RuAl(110) on InTaO4(−111) (wolframite structure)
functional: ML-r2SCAN+rVV10
remark: this method failed a lab check
work of adhesion (at most twice the metal's surface energy): 1.66 J/m²

RuAl (110)/NiSi (210) (MnP structure) interface
functional: ML-r2SCAN+rVV10
remark: this method failed a lab check
work of adhesion (at most twice the metal's surface energy): 3.65 J/m²

Ga (010)/BeO (10$\bar{1}$0) (wurtzite structure) interface
functional: ML-r2SCAN+rVV10
remark: this method failed a lab check
work of adhesion (at most twice the metal's surface energy): 0.409 J/m²

Tl (0001)/Al$_{2}$O$_{3}$ (0001) (corundum structure) interface
functional: ML-r2SCAN+rVV10
remark: this method failed a lab check
work of adhesion (at most twice the metal's surface energy): 0.67 J/m²

Rh(111) on Ru-ended RuSi(111) (caesium chloride structure)
functional: ML-r2SCAN+rVV10
remark: this method failed a lab check
work of adhesion (at most twice the metal's surface energy): 4.34 J/m²

NiAl (110)/ZnF$_{2}$ (110) (rutile structure) interface
functional: ML-r2SCAN+rVV10
remark: this method failed a lab check
work of adhesion (at most twice the metal's surface energy): 0.74 J/m²

Bi (0001)/PtCoO$_{2}$ (01$\bar{1}$2) (delafossite structure) interface
functional: ML-r2SCAN+rVV10
remark: this method failed a lab check
work of adhesion (at most twice the metal's surface energy): 0.63 J/m²

Pd (111)/C (001) (diamond structure) interface
functional: ML-r2SCAN+rVV10
remark: this method failed a lab check
work of adhesion (at most twice the metal's surface energy): 3.67 J/m²

CuPd (110)/LaScO$_{3}$ (010) (orthorhombic perovskite structure) interface
functional: ML-r2SCAN+rVV10
remark: this method failed a lab check
work of adhesion (at most twice the metal's surface energy): 1.45 J/m²

Cr (110)/Mo$_{2}$N (100) (anti-anatase structure) interface
functional: ML-r2SCAN+rVV10
remark: this method failed a lab check
work of adhesion (at most twice the metal's surface energy): 3.78 J/m²

Pb (111)/TiO$_{2}$ (110) (brookite structure) interface
functional: ML-r2SCAN+rVV10
remark: this method failed a lab check
work of adhesion (at most twice the metal's surface energy): 0.51 J/m²

Bi (0001)/MgTiO$_{3}$ (0001) (ilmenite structure) interface
functional: ML-r2SCAN+rVV10
remark: this method failed a lab check
work of adhesion (at most twice the metal's surface energy): 0.395 J/m²

Ni (111)/SnO2-terminated BaSnO$_{3}$ (001) (cubic perovskite structure) interface
functional: ML-r2SCAN+rVV10
remark: this method failed a lab check
work of adhesion (at most twice the metal's surface energy): 1.97 J/m²

AgMg (110)/SrO-terminated SrTiO$_{3}$ (001) (cubic perovskite structure) interface
functional: ML-r2SCAN+rVV10
remark: this method failed a lab check
work of adhesion (at most twice the metal's surface energy): 0.88 J/m²

Fe (110)/ZrO$_{2}$ (100) (polar orthorhombic hafnia structure) interface
functional: ML-r2SCAN+rVV10
remark: this method failed a lab check
work of adhesion (at most twice the metal's surface energy): 1.91 J/m²

Pd(111) on Mo-ended MoB2(0001) (rhombohedral MoB2 structure)
functional: ML-r2SCAN+rVV10
remark: this method failed a lab check
work of adhesion (at most twice the metal's surface energy): 3.67 J/m²

Ag(111) on LaOBr(001) (matlockite structure)
functional: ML-r2SCAN+rVV10
remark: this method failed a lab check
work of adhesion (at most twice the metal's surface energy): 0.366 J/m²

Na (110)/BiOCl (001) (matlockite structure) interface
functional: ML-r2SCAN+rVV10
remark: this method failed a lab check
work of adhesion (at most twice the metal's surface energy): 0.352 J/m²

Al (111)/PtCoO$_{2}$ (01$\bar{1}$2) (delafossite structure) interface
functional: ML-r2SCAN+rVV10
remark: this method failed a lab check
work of adhesion (at most twice the metal's surface energy): 2.10 J/m²

Ir (111)/Al-terminated Ti$_{2}$AlC (0001) (211 MAX structure) interface
functional: ML-r2SCAN+rVV10
remark: this method failed a lab check
work of adhesion (at most twice the metal's surface energy): 4.65 J/m²

TiN (001)/PdCoO$_{2}$ (01$\bar{1}$2) (delafossite structure) interface
functional: ML-r2SCAN+rVV10
remark: this method failed a lab check
work of adhesion (at most twice the metal's surface energy): 2.14 J/m²

Au (111)/RuO$_{2}$ (100) (rutile structure) interface
functional: ML-r2SCAN+rVV10
remark: this method failed a lab check
work of adhesion (at most twice the metal's surface energy): 1.01 J/m²

Pt(111) on V-ended SrVO3(001) (cubic perovskite structure)
functional: ML-r2SCAN+rVV10
remark: this method failed a lab check
work of adhesion (at most twice the metal's surface energy): 1.44 J/m²

CoAl (110)/Zr-terminated CaZrO$_{3}$ (010) (orthorhombic perovskite structure) interface
functional: ML-r2SCAN+rVV10
remark: this method failed a lab check
work of adhesion (at most twice the metal's surface energy): 1.46 J/m²